Please note that all values here are machine-learned estimates of the indicated method's results, not actual calculations or measurements. Some random noise has been added.

The predicted relaxed work of separation (cost per unit area of detaching the film, with the impurity on the more favourable face) for the Al3Sc(111)/TiSi2(001) (C49 structure) boundary decorated with 4.2 atoms/nm² of Mg (remark: not checked against measurements), using estimated r2SCAN, is 1.4 J/m2.
For Ni(001) on β-YF3-type YF3(111) with an amount of O equivalent to 0.67 ML where the two meet (remark: this method failed a lab check: a work of adhesion's change between two substrates), the estimated r2SCAN+rVV10 work of separation is about 1.0 J/m².
This section concerns RuAl(110) on IrO2(110) (rutile structure) with 10.0 H atoms per square nanometre between them (remark: this method has passed no lab check, and failed one on pairs that react), whose work of separation (relaxed, with the impurity staying on whichever surface gives the lower energy) in estimated r2SCAN+rVV10 is about 1.5 J/m2.
We consider Rh(111) in contact with LiF(001) (rock salt structure) across an interface containing 5.8e14 atoms/cm² of O (remark: this method failed a lab check: a work of adhesion's change between two substrates), for which the estimated r2SCAN+rVV10 interfacial work of separation is about 0.4 J/m2.
Estimated r2SCAN+rVV10 | an interface holding H at 5.1 atoms per nm² between Ag(001) and In2O3(0001) (corundum structure) (remark: this method failed a lab check: a work of adhesion's change between two substrates) | interfacial work of separation (both surfaces relaxed, impurity retained by the one that binds it more strongly) | 0.6 J/m2
In estimated r2SCAN+rVV10, the work of adhesion (energy per area to part the interface into relaxed surfaces, leaving the impurity where the energy is lower) associated with V-ended V2AlC(0001) (211 MAX structure) covered first with N at 0.19 monolayer coverage and then with Cu(001) (remark: this method has passed no lab check, and failed one on pairs that react) is about 3.45 J/m².
Estimated r2SCAN puts the interfacial work of separation for Cr(110) in contact with NiGe(011) (MnP structure) across an interface containing 12.6 atoms of Cl per square nanometre (remark: not checked against measurements) at 0.61 J/m².
Here the film-substrate work of separation (including relaxation, with the impurity remaining on the surface where it is more stable) for Sb(0001) in contact with B-ended HfB2(0001) (aluminium diboride structure) across an interface containing an amount of Al equivalent to 1.86 ML (remark: not checked against measurements) is given by estimated r2SCAN as 0.4 J/m2.
Within estimated r2SCAN+rVV10, the work of separation after relaxation for the interface between Ir(111) and Fe2P-type Pd2Si(11-21) containing 1.9e14 Al atoms per square centimetre (remark: this method has passed no lab check, and failed one on pairs that react) comes to 3.77 J/m².
Method: estimated r2SCAN; property: relaxed separation energy per unit area; structure: an overlayer of Ag(001) on Ti-ended Mn5Si3-type Ti5Si3(0001) with N at a coverage of 0.67 ML at the buried interface (remark: not checked against measurements); value: 0.65 J/m².
For the Zn(0001)/B-ended CuAl2-type W2B(001) interface with F impurities at 1.2e15 cm⁻² (remark: not checked against measurements), the estimated r2SCAN work of separation (relaxed, with the impurity staying on whichever surface gives the lower energy) is 0.3 J/m².
Result for the interface between Rh(001) and SiO2(0001) (quartz structure) containing 0.80 ML of Mg (remark: this method failed a lab check: a work of adhesion's change between two substrates), estimated r2SCAN+rVV10 level, relaxed film-substrate work of separation: 0.6 J/m2.
The estimated r2SCAN prediction for the relaxed separation energy per unit area of V(110) on ZrO2(110) (polar orthorhombic hafnia structure) with a sheet density of 2.7e14 O atoms per cm² between them (remark: not checked against measurements) is 2.2 J/m².
System: Pb(001)/TaSi2(11-21) (C40 structure) with 0.60 ML of F between film and substrate (remark: not checked against measurements); functional: estimated r2SCAN; interfacial work of separation (both surfaces relaxed, impurity retained by the one that binds it more strongly): 0.69 J/m2.
Going by estimated r2SCAN+rVV10, the work of separation (relaxed, with the impurity staying on whichever surface gives the lower energy) for NiSi2(111) (fluorite structure) coated with Ag(111), with S at an areal density of 4.0 nm^-2 at the boundary (remark: this method has passed no lab check, and failed one on pairs that react) should be 1.07 J/m².
